formula, symmetry, theory, result
Ta₄BAu(100) surface, #12, an ML model of the study of adsorption in HSE06 (starting from r2SCAN's structures), O adsorption energy (HSE06) -2.35 eV
AlGaScFeN₄(0001) surface, #156, an ML model of the study of adsorption in HSE06 (starting from r2SCAN's structures), Cl adsorption energy (HSE06) -0.81 eV